Task: estimate the ML-r²SCAN result for AgB (P-3m1, #164).
Answer: room-temperature resistivity 7.6 μΩ-cm

Q: What does ML-r²SCAN give for ZrSn9O20 (P2/m, #10)?
A: The electronic dielectric permittivity εel (r2SCAN meta-GGA) is 4.19.

Task: estimate the ML-r²SCAN result for As in Rh at 600 K.
Answer: free energy of grain boundary segregation -0.87 eV

Q: What does ML-r²SCAN+rVV10 give for trigonal IrGe4 (10-10) grown on orthorhombic ZrSi (010), fit 2 (remark: this method failed a lab check)?
A: The work of separation per unit area is 2.34 J m-2.